Values estimated by a neural network

Ca2Au2Al in C2/m, #12; ML-DFT-r2SCAN; intraband plasma frequency 3.60 eV
Ti4PbSiC2 in P-6m2; ML-DFT-r2SCAN; intraband plasma frequency 4.18 eV
Cu2PtSe4 in Imma, #74; ML-DFT-r2SCAN; intraband plasma frequency 2.47 eV
Ti12Zn4Hg12Te3Se in P1, #1; ML-DFT-r2SCAN; intraband plasma frequency 1.75 eV
Ti5Ta2Al2 in C2/m, #12; ML-DFT-r2SCAN; intraband plasma frequency 2.07 eV
Y2CuHg3Si4 in Cmc2_1, #36; ML-DFT-r2SCAN; intraband plasma frequency 3.43 eV
Fe5Ta3 in P4/mmm, #123; ML-DFT-r2SCAN; intraband plasma frequency 3.85 eV
ErZrSb in I4/mmm, #139; ML-DFT-r2SCAN; intraband plasma frequency 3.45 eV
Ni4Zn3Ga in Pmmm, #47; ML-DFT-r2SCAN; ħω_p (r²SCAN) 5.82 eV
Mn4Ga4Co3CuPt4 in I-4m2, #119; ML-DFT-r2SCAN; intraband plasma frequency 4.53 eV
Mn2Nb2Cr2MoW in Pmm2, #25; ML-DFT-r2SCAN; intraband plasma frequency 3.54 eV
Dy5Zn3 in P4/mmm, #123; ML-DFT-r2SCAN; intraband plasma frequency 2.77 eV
NiPt2Pb6S9 in Immm, #71; ML-r²SCAN+rVV10; intraband plasma frequency 0.95 eV
SrAg8In3 in R3m, #160; ML-DFT-r2SCAN; intraband plasma frequency 4.54 eV
LaThZr2NiRh2 in Pnma, #62; ML-DFT-r2SCAN; intraband plasma frequency 2.70 eV
MgPt5Sn in P4/mmm, #123; ML-DFT-r2SCAN; ħω_p (r²SCAN) 5.20 eV